Estimates, from a fitted model

# ML-estimated bulk modulus [GPa]
Cu3Bi(SO3)2O2Cl 58
NaP(SiO3)2 58
CsZn2B3S7 23.3
gallium silver antimonide GaAgSb2 (Fm-3m) 56
Nb2In intermetallic 146
manganese aluminum silicide MnAlSi 136
erbium thallium oxide ErTlO3 153
B0.96Tl0.04N 147